Values estimated by a neural network for real and hypothetical materials (not first-principles results):

[ML-r2SCAN meta-GGA] monoclinic HfO5W (100) surface (space group C2/c, no. 15): E_vac − E_VBM = 7.60 eV
[ML-r2SCAN meta-GGA] GeCl2 (space group P42/mnm), (101) surface: E_vac − E_VBM = 6.31 eV
[ML-r2SCAN+rVV10] rhombohedral AlBe2F8K (10-10) surface (space group R3, no. 146): E_vac − E_VBM = 9.25 eV
[ML-r2SCAN meta-GGA] monoclinic In16Mg7PbS16 (001) surface (space group C2, no. 5): E_vac − E_VBM = 4.77 eV
[ML-r2SCAN meta-GGA] cubic Li3Se2TaTe2 (100) surface (space group F-43m, no. 216): E_vac − E_VBM = 5.10 eV
[ML-r2SCAN+rVV10] monoclinic AgAuGd2O4 (11-1) surface (space group P2/m, no. 10): E_vac − E_VBM = 5.13 eV
[ML-r2SCAN meta-GGA] orthorhombic Ca2HgO2S2Zn (102) surface (space group Pnma, no. 62): E_vac − E_VBM = 5.02 eV
[ML-r2SCAN meta-GGA] RbFe2Te3 (space group Cmcm), (010) surface: E_vac − E_VBM = 4.42 eV
[ML-r2SCAN meta-GGA] monoclinic lutetium niobate (LuNbO4) (space group C2/c, no. 15), (101) face: E_vac − E_VBM = 6.46 eV
[ML-r2SCAN meta-GGA] monoclinic Ba4Cu4NiO9 (80-1) surface (space group C2/m, no. 12): E_vac − E_VBM = 3.69 eV
[ML-r2SCAN+rVV10] orthorhombic BiCaO6VZn (140) surface (space group Ama2, no. 40): E_vac − E_VBM = 6.23 eV
[ML-r2SCAN meta-GGA] monoclinic aluminium arsenate (AlAsO4) (space group C2/c, no. 15), (010) face: E_vac − E_VBM = 8.80 eV
[ML-r2SCAN+rVV10] hexagonal MgOSrTe (10-11) surface (space group P63mc, no. 186): E_vac − E_VBM = 4.32 eV
[ML-r2SCAN meta-GGA] monoclinic As2KS3 (10-1) surface (space group P21/m, no. 11): E_vac − E_VBM = 4.85 eV
[ML-r2SCAN meta-GGA] tetragonal AlAs4GeHgIn (101) surface (space group P-421m, no. 113): E_vac − E_VBM = 5.14 eV
[ML-r2SCAN meta-GGA] trigonal ordered Mg0.2Zn0.8S (11-20) surface (space group P3m1, no. 156): E_vac − E_VBM = 6.36 eV